- a-In2O3-ZnO-Al2O3 (molar ratio 38:59.2:2.8): ML-r²SCAN+rVV10 (remark: a learned potential made the glass) formation energy -1.75 eV/atom